Machine-learning estimates, not calculations

| compound | symmetry | system | method | remark | result |
|---|---|---|---|---|---|
| wurtzite aluminium nitride | - | (Liᵢ + B_Al) complex | ML-HSE06 | - | Eb (neutral defects, positive if bound) 0.68 eV |
| cubic diamond (carbon) | - | (Fᵢ + Mg_C) complex | ML-estimated HSE06 | shallow levels aren't counted | (-1/-2) CTL above the VBM 3.91 eV |
| rhombohedral yttrium oxide fluoride | - | nitrogen hopping between interstitial positions, singly negative | surrogate r²SCAN | - | migration barrier 1.48 eV |
| monoclinic ZrO2 | P21/c | In on Zr's site next to Sr on Zr's site | ML-predicted HSE06 | - | Eb (In_Zr× + Sr_Zr× ⇌ (In_Zr-Sr_Zr)×, positive if bound) 0.85 eV |
| cubic scandium(III) oxide | - | (Cuᵢ + Coᵢ) complex | ML-estimated HSE06 | - | Eb (Coᵢ•• + Cuᵢ• ⇌ (Coᵢ-Cuᵢ)•••, positive if bound) -0.2 eV |
| LaAlO3 | R-3c | vanadium migration by the interstitial mechanism, rhombohedral, charge 0 | ML-predicted HSE06 | - | migration barrier 1.64 eV |
| rock-salt magnesia | - | V_O-mediated Cl_O diffusion, triply positive | surrogate r²SCAN | - | migration barrier 2.27 eV |
| diamond cubic elemental silicon | - | (Nᵢ + Sc_Si) complex | surrogate HSE06 | - | Eb (n-type limit, EF = Ec, positive if bound) 0.56 eV |